A fitted model's guesses for known or invented materials (not first-principles results):

Compound & Space group & Theory & Remark & Result \\
\hline
In$_{0.25}$Ga$_{0.75}$As$_{0.3125}$Sb$_{0.6875}$/In$_{0.6875}$Al$_{0.3125}$P interface (substrate: InP(001)) & - & ML-HSE06 with spin–orbit coupling & this method failed a lab check & conduction band offset (In$_{0.6875}$Al$_{0.3125}$P relative to In$_{0.25}$Ga$_{0.75}$As$_{0.3125}$Sb$_{0.6875}$) 0.25 eV \\
K2HgGeTe4 & I-42m & ML-hybrid DFT (HSE06) & - & estimated band gap E$_{g}$ 0.93 eV \\